| formula | symmetry | case | theory | remark | result |
|---|---|---|---|---|---|
| Rb2CuTaSe4 | Fddd | - | ML-r²SCAN+rVV10 | - | hole mass 2.08 m_e |
| Ir12 Mg5 Pt8 Sn5 Zn10(010) surface | Pmm2, #25 | - | ML-r2SCAN | - | work function 4.62 eV |
| SiO2–Sc2O3 glass (98.5 mol% SiO2, 1.5 mol% Sc2O3) | - | - | ML-HSE06 | a learned potential made the glass | predicted gap with tail states 6.26 eV |
| yttrium tungsten oxide (Y6WO12) | R-3, #148 | W antisite on the Y site, in the growth regime where the defect forms most readily | ML-r²SCAN with HSE06 band edges | further charges may be stable | formation energy with Fermi level in mid gap -1.24 eV |
| Cmc21 BaMgF4(010) covered by P42/mnm SnO2(110), lattice match 2 | - | - | ML-r²SCAN+rVV10 with HSE06 band edges | - | valence offset (film less substrate) 2.09 eV |
| PtTe contact to single-layer MoS2 | - | - | ML-r²SCAN+rVV10 with HSE06 band edges | this method failed a lab check | electron barrier 0.74 eV |
| P63/mmc Zr2InN(10-10)/Pmn21 Cu2CdGeS4(010) stack | - | - | ML-r²SCAN+rVV10 | this method failed a lab check | work of separation 1.15 J/m² |
| KScTi2O6 | Pmc21 | - | ML-PBE0 | - | static dielectric constant 30.3 |
| KTiON | Cm | - | ML-HSE06 | - | electronic permittivity 4.37 |
| K2 Mn1 P2 S6 | P21/c, #14 | - | ML-r²SCAN+rVV10 | - | shear modulus 11.7 GPa |
| vanadium tin bismuth telluride (V4SnBiTe4) | R3m, #160 | (0001) surface plane | ML-r2SCAN | - | surface energy 0.11 J/m² |
| CaNi6Zn6 intermetallic | P2/m, #10 | - | ML-r2SCAN | without LO-TO splitting | highest zone-center phonon 292 cm⁻¹ |
| C5H5Ta2LiO4 | P-421m, #113 | - | ML-HSE06 | - | electronic permittivity 3.38 |
| As1 Be1 P1 Si1 | I212121, #24 | vanadium incorporated on the Si sublattice | ML-DD-RSH-CAM | further charges may be stable | transition level above valence band (+1/0) 0.01 eV |
| amorphous V42Y32La26 oxide | - | - | ML-r2SCAN | a learned potential made the glass | formation energy -3.15 eV/atom |
| Al2O3–La2O3–SiO2 glass (33.3 mol% Al2O3, 29.3 mol% La2O3, 37.4 mol% SiO2) | - | - | ML-r2SCAN | a learned potential made the glass | formation energy -3.34 eV/atom |